crystal, symmetry, system, theory, remark, result
Ga0.75In0.25As/ZnS0.125Se0.625Te0.25 heterostructure on a (001) Si0.375Ge0.625 substrate, -, -, ML-HSE06 with spin–orbit coupling, this method failed a lab check, valence band offset of In0.25Ga0.75As with respect to ZnS0.125Se0.625Te0.25 0.59 eV
(21-31) Cu4NiSn4Ge4Rh surface, "R-3m, rhombohedral", -, ML-DFT-r2SCAN, -, work function Φ 4.49 eV
amorphous Lu22In17Te61, -, -, ML-r²SCAN+rVV10, a learned potential made the glass, elastic modulus (E) 32.5 GPa
PbTi3O7(001) [P2_1/m]/KLuS2(0001) [R-3m] heterointerface, -, -, ML-r²SCAN+rVV10 with HSE06 band edges, -, valence band offset of PbTi3O7 with respect to KLuS2 -2.31 eV
ZnYGe4O7, "C2, monoclinic", -, ML-r²SCAN+U, -, conduction-band effective mass 1.48 mₑ
Ca2In2Sn3O11 (calcium indium tin oxide), "Cmcm, orthorhombic", -, ML-DFT-HSE06, -, high-frequency dielectric constant 3.65
SrSnO3, R-3, "Sr on Sn's site, in the growth that favours it most", ML-r²SCAN with HSE06 band edges, further charges may be stable, defect formation energy E^f for a mid-gap Fermi level 3.21 eV
RbAlTi2N4, R-3m, "neutral Ti vacancy, Ti-rich", ML-DFT-r2SCAN, -, E_f 8.56 eV